According to ML-r2SCAN meta-GGA, FeGeAsO [Immm] has a Drude plasma frequency of 3.53 eV.

According to ML-r2SCAN meta-GGA, PuMn2 [Fd-3m] has a Drude plasma frequency of 2.15 eV.